Neither calculated nor measured, every value below is a machine-learned model's estimate of what the named method would find. Some random noise has been added.

Entry for Cr(110) on Pb-ended tetragonal perovskite-type PbTiO3(100) with 13.3 O atoms per square nanometre trapped beneath the film (remark: not checked against measurements): estimated r2SCAN relaxed separation work = 0.6 J/m2.
Evaluating the relaxed work of separation (cost per unit area of detaching the film, with the impurity on the more favourable face) for V-ended 211 MAX-type V2AlC(0001) covered first with 3.0 atoms/nm² of N and then with Cu(001) (remark: this method has passed no lab check, and failed one on pairs that react) with estimated r2SCAN+rVV10 gives 3.6 J/m2.
The short answer is that the estimated r2SCAN relaxed separation work for SnO2(101) (rutile structure) covered first with an amount of C equivalent to 0.41 ML and then with Pt(111) (remark: not checked against measurements) is about 1.4 J/m2.
With the estimated r2SCAN functional, the relaxed separation energy per unit area for the Li(110)/anti-CdI2-type Ta2C(0001) boundary decorated with Cl impurities at 1.4e15 cm⁻² (remark: not checked against measurements) works out to about 0.03 J/m2.
We report the estimated r2SCAN interfacial work of separation for the Rh(001)/spinel-type ZnGa2O4(001) interface with H at 0.40 monolayer coverage (remark: not checked against measurements) as 0.80 J/m2.
The work of separation (relaxed separated slabs minus the joined interface, per unit area, with the impurity on its preferred side) that estimated r2SCAN assigns to a film of Fe(110) on MnP-type NiGe(011) with P at 1/2 monolayer coverage at the interface (remark: not checked against measurements) is 1.7 J/m2.
The estimated r2SCAN+rVV10 value of the relaxed separation work (lower of the values for leaving the impurity on the film or on the substrate) for Ta(110) bonded to Pd2Si(10-11) (Fe2P structure) with H impurities at 1.1e15 cm⁻² in between (remark: this method has passed no lab check, and failed one on pairs that react) is 2.38 J/m².
The estimated r2SCAN+rVV10 result for the relaxed work of separation (impurity left on the energetically preferred surface) of an overlayer of Ru(0001) on BaO-ended cubic perovskite-type BaSnO3(001) with 1.3e15 C atoms per square centimetre at the buried interface (remark: this method failed a lab check: a work of adhesion's change between two substrates) is 1.20 J/m2.
The work of adhesion (energy per area to part the interface into relaxed surfaces, leaving the impurity where the energy is lower) that estimated r2SCAN assigns to Ga(010) on ZrO2(110) (polar orthorhombic hafnia structure) with a sheet density of 1.8e14 N atoms per cm² trapped beneath the film (remark: not checked against measurements) is 1.02 J/m².
[estimated r2SCAN+rVV10] The interfacial work of separation for the Bi(0001)/Sc-ended ScB2(0001) (aluminium diboride structure) junction incorporating 3/4 ML of F (remark: this method has passed no lab check, and failed one on pairs that react) is 0.72 J/m².
Going by estimated r2SCAN+rVV10, the relaxed work of separation for Sn(100)/anti-anatase-type Mo2N(100) with H at a dose of 1.2e15 cm^-2 between film and substrate (remark: this method has passed no lab check, and failed one on pairs that react) should be 0.65 J/m2.
For a system consisting of the interface between RuAl(110) and Sr-ended orthorhombic perovskite-type SrHfO3(101) containing Cl impurities at 6.8e14 cm⁻² (remark: this method failed a lab check: a work of adhesion's change between two substrates), the estimated r2SCAN+rVV10 relaxed work of adhesion is about 0.74 J/m2.
Entry for a layer of Pd(001) on a substrate of PbF2(111) (fluorite structure) with B at 1.00 monolayer coverage sandwiched between them (remark: this method failed a lab check: a work of adhesion's change between two substrates): estimated r2SCAN+rVV10 relaxed separation work = 0.8 J/m2.
The estimated r2SCAN functional places the interfacial work of separation (both surfaces relaxed, impurity retained by the one that binds it more strongly) for NiSi(011) (MnP structure) coated with Sb(0001), with N at a coverage of 2/3 ML at the boundary (remark: not checked against measurements) at 0.9 J/m².
Based on estimated r2SCAN+rVV10, the relaxed work of separation (impurity left on the energetically preferred surface) for Au(111) on rutile-type IrO2(110) with N impurities at 2.5e14 cm⁻² between them (remark: this method has passed no lab check, and failed one on pairs that react) is estimated at about 1.5 J/m².
The value we adopt for the estimated r2SCAN relaxed separation work (lower of the values for leaving the impurity on the film or on the substrate) of a layer of Pb(111) on a substrate of Ti-ended 211 MAX-type Ti2AlC(0001) with Ti at a coverage of 1/4 ML sandwiched between them (remark: not checked against measurements) is 2.52 J/m².
